Crystal  Symmetry  Case  Method  Remark  Result
Ta3MnAl2C  Fd-3m  -  ML-DFT-PBEsol  -  resistivity ρ at 300 K 113 micro-ohm cm
Zr3Pd gate on amorphous SiO2  -  -  ML-DFT-r2SCAN  a learned potential made the glass  work per unit area to separate the interface without relaxation 2.71 J/m^2
Ta3NbCu3P9  I4/m  -  ML-DFT-r2SCAN  -  rigidity modulus 88 GPa
Ba3YPt5Rh15  I2_12_12_1  (100) surface plane  ML-DFT-r2SCAN  -  work function 3.72 eV